# Predictions of a model fitted to DFT (not simulated directly)

ML-DFT (r2SCAN) gives CuGdOS (space group P4/nmm, #129) a second-order elastic constant C33 of 127 GPa.
ML-DFT (r2SCAN) gives Ca3La2YAg3S9 (space group Cm) a second-order elastic constant C33 of 94 GPa.
ML-DFT (r2SCAN) predicts that VTa3La3AcO16 (space group P2_1, #4) has a second-order elastic constant C33 of 192 GPa.
ML-DFT (r2SCAN) gives MgFeTa (space group Pnma, #62) a second-order elastic constant C33 of 168 GPa.
ML-DFT (r2SCAN) predicts that MgPdSi3 (space group I4mm) has a second-order elastic constant C33 of 163 GPa.
ML-DFT (r2SCAN) predicts that InMgY (space group P-62m, #189) has a second-order elastic constant C33 of 103 GPa.
ML-DFT (r2SCAN) gives Na4Sr6Mg11Co2H42 (space group Pbam) a second-order elastic constant C33 of 99 GPa.
ML-DFT (r2SCAN) predicts that LaP3O9 (space group P31m, #157) has a second-order elastic constant C33 of 81 GPa.